Calculated results with some random noise added

Vacancy-assisted N on O sites (with V_O) [-1] in HfO2 (monoclinic) was studied in approximate HSE06, where its rate-limiting migration barrier (along [0 1 0]) equals 3.55 eV.